Estimates, from a fitted model

# ML-estimated bulk modulus B [GPa]; ML-estimated melting point [K]; ML-estimated atomic volume [Å³]; ML-estimated Debye temperature [K]; ML-estimated coefficient of thermal expansion [10⁻⁶/K]
Mn9Si8Bi2H8O32, 103 1300 11.05 480 9.0
NiH2MoSe5, 22.2 770 20.1 190 17.8
CoLiFeGa, 112 1100 12.12 390 15.4
Ga0.6Sb1.4Se0.006, 45.3 770 28.7 230 11.1
KBa3SrMgF11, 58 1300 16.33 320 21.6
Sm2Sn2S1.75Te5.25, 38.9 1200 29.6 180 14.0
Ru10Ge6C, 233 1600 13.60 370 9.8
Nd2Te2O9, 126 1700 13.45 410 8.3
BaPtO3, 90 1700 14.78 260 11.1
Cu1.8Se0.04Te0.96, 70 1200 19.01 210 16.2
Na4Cu2Se3, 31.8 1000 22.1 240 28.6
YbTi0.6Al0.4O3, 184 2200 10.93 510 9.4
MnAsSe3, 32.6 910 23.8 190 13.4
KFeP, 34.5 1200 21.9 300 22.7
La4Ni3Se10 (space group P2_1/c), 63 1400 22.6 240 15.5
PrH5S2O8, 34.7 640 11.08 330 21.0
B6S0.25Se0.75, 154 2300 9.40 960 5.7
KNdGeO4, 83 1700 15.15 380 12.7
GdIr3, 200 2200 17.29 200 6.5
Lu4Si8C3N13, 168 2100 11.43 620 3.6
ZrP4, 97 1400 17.70 470 8.7
BaLiGaH6, 28.4 770 11.85 350 21.2
Ba0.95Sr0.05BiO3, 119 1700 16.45 340 12.3
LaSnGe, 63 1400 26.2 250 14.6
AlP4H12N3O13, 30.2 670 9.41 420 22.9
Fe3Si2 (space group Pnma), 183 1500 11.78 500 12.7
SrAuY, 43.4 1200 30.5 170 17.2
Mg0.2Mn0.8Cr2O4, 198 2300 10.65 570 5.7
Cd3Ge3Mo2As4P6, 77 1100 20.5 290 7.3
ErTi2CoO7, 184 1800 10.87 520 8.6
NaTi6O15, 135 1600 12.04 560 9.4
Si5Sb3, 57 970 23.3 300 8.3